{"compound": "YCuZnSnS4(210)", "space_group": "Pna2_1", "method": "ML-r²SCAN", "surface formation energy [J m-2]": 0.43}